Estimates, from a fitted model

# ML-estimated volume per atom [Å³]; ML-estimated highest phonon frequency [cm⁻¹]; ML-estimated heat conductivity [W/(cm K)]; ML-estimated Young's modulus [GPa]
Sr3Si3P2O12, 13.56 1161 0.0214 103
Na2AgP, 21.9 303 0.0154 42.1
RbBHC2F3, 14.42 2744 0.0148 17.1
NbTlMoO6, 15.21 1004 0.0122 68
PtBr2, 27.1 252 0.0378 22.6
Na1.6H0.4O2, 11.94 1857 0.0240 56
K0.1Rb1.9PtF6, 16.43 587 0.0109 31.7
CsPO2, 21.3 1011 0.0153 26.8
Nd2CS, 21.3 394 0.077 139
ReAsCl8O, 26.2 798 0.0091 14.3
Bi2Se4F7, 19.54 472 0.0087 33.2
BaTe0.04Pd0.96Si3, 19.94 351 0.214 120
Nd2GeN2O8, 13.18 1224 0.0180 95
KAl4Ti2O12, 11.37 921 0.0366 203
SmGa8Ni4, 14.87 291 0.189 160
HoB6, 9.71 1318 0.426 203
Cu2Al2Te2.94O0.06Se, 25.3 364 0.0230 66
SmCoBi5O10, 15.32 665 0.0095 91
NaLi2LaSe3, 23.4 328 0.0144 57
Sr3SmIr2Se9, 24.5 238 0.0081 64
Na10Ga6Ge3, 23.9 279 0.0127 39.6
Zn3CrP4, 19.06 433 0.125 107
Ba2YCoCu2O7, 13.61 625 0.0268 151
Ag2O8P2RbSc, 13.60 1112 0.0118 90